# Values estimated by a neural network

FeAgKBr₅ (C2/c) by ML-r2SCAN+U+rVV10 -> average electron effective mass 13.9 mₑ
ZrNaRbSi₂S₇ (P-1) by ML-r2SCAN+rVV10 -> average electron effective mass 2.03 mₑ
GaBr₂F (Pnna) by ML-r2SCAN+rVV10 -> average electron effective mass 0.49 mₑ
Fr2AgSbBr6 (Fm-3m) by ML-r2SCAN+rVV10 -> average electron effective mass 0.264 mₑ
Fe₂NiCl₆ (C2/c) by ML-r2SCAN+U+rVV10 -> average electron effective mass 18.9 mₑ
MnAg₂SiSe₄ (I-42m) by ML-r2SCAN meta-GGA -> average electron effective mass 0.194 mₑ
H16C20IN3O7 (P21/c) by ML-r2SCAN+rVV10 -> average electron effective mass 10.1 mₑ
Tc2O5(SO4)2 (Pba2) by ML-r2SCAN+rVV10 -> average electron effective mass 18.6 mₑ
MnSb₃Br₄O₁₆ (Pbcn) by ML-r2SCAN+U -> average electron effective mass 4.0 mₑ
Na2B4O7 (P-1) by ML-r2SCAN meta-GGA -> average electron effective mass 0.62 mₑ
SnZnSr₂S₅ (Cmc2₁) by ML-r2SCAN+rVV10 -> average electron effective mass 0.32 mₑ
EuKO₂ (P6₃/mmc) by ML-r2SCAN meta-GGA -> average electron effective mass 9.4 mₑ
PuSc₃Li₄Se₈ (R-3m) by ML-r2SCAN meta-GGA -> average electron effective mass 4.2 mₑ
InCNH₂S₂ (P2₁2₁2₁) by ML-r2SCAN meta-GGA -> average electron effective mass 0.94 mₑ
C₉H₁₃ClN₂O₂ (P-1) by ML-r2SCAN+rVV10 -> average electron effective mass 6.3 mₑ
Ti₂CaO₄ (Pmmn) by ML-r2SCAN+U -> average electron effective mass 2.70 mₑ